ML estimates for possibly hypothetical materials:

With ML-r2SCAN+rVV10, we obtain for monoclinic Cs2La2ZrSe6 (C2/m) (temperature: 300) an average LTC at 300 K excluding isotope scattering, from r2SCAN Boltzmann transport calculations of 1.16 W m-1 K-1.

With ML-r²SCAN, we obtain for rhombohedral Zn3InCoO6 (R3m) (temperature: 300 K) an isotopically pure κ_ph of 27.0 W m-1 K-1.

Calculations on trigonal Be3TeSe2 (P31) (temperature: 300 K) with ML-r2SCAN+rVV10 yield an isotopically pure κ_ph of 54 W m-1 K-1.

With ML-r²SCAN, we obtain for KCaTl3V4O13 (Pnma) (at 300 K) an isotopically pure κ_ph of 0.60 W m-1 K-1.

Calculations on cubic CsY2AgTe4 (F-43m) (temperature: 300) with ML-r2SCAN+rVV10 yield an average LTC at 300 K excluding isotope scattering, from r2SCAN Boltzmann transport calculations of 1.14 W m-1 K-1.

With ML-r2SCAN+rVV10, we obtain for tetragonal K2NbCl6 (potassium hexachloroniobate(IV)) (P4/mnc) (temperature: 300) an average LTC at 300 K excluding isotope scattering, from r2SCAN Boltzmann transport calculations of 0.55 W m-1 K-1.

Calculations on KPO3 (P-1) with ML-r²SCAN yield an average LTC at 300 K excluding isotope scattering, from r2SCAN Boltzmann transport calculations of 0.95 W m-1 K-1.

Calculations on Y2NBr3 (C2/m) (at 300 K) with ML-r2SCAN+rVV10 yield an isotopically pure κ_ph of 2.98 W m-1 K-1.